Estimates from a network trained on simulations for real and hypothetical materials (not simulated directly)

ML-r2SCAN run on Y3LaCaO7 [Cmm2, #35] finished: tensile modulus = 159 GPa
ML-r2SCAN run on HfPb2O4 [P4_2/mbc, #135] finished: cohesive energy per atom = 5.6 eV per atom
ML-r2SCAN run on PaCa2Na3O6 [C2/m, #12] finished: C13 = 44 GPa
ML-r2SCAN run on Sn8Be6Mg2Sb9P31 [C2/m, #12] finished: hole Fröhlich coupling constant = 0.22